Surrogate-model predictions

Calculations on the S–P complex (S_N–P_Ga) in gallium mononitride with ML-predicted HSE yield a complex binding energy for (P_Ga–S_N)^{•} from P_Ga^{×} + S_N^{•} (positive = bound) of 0.91 eV.